Machine-learning estimates (not first-principles results).

Task: estimate the ML-DFT-r2SCAN result for a dilute Nb solute in Pd [I4/mmm].
Answer: heat of solution ΔH_sol from the pure element -2.67 eV